Task: estimate the ML-DFT-r2SCAN result for monoclinic Pt3CuNi (P21/m).
Answer: plasma frequency 3.8 eV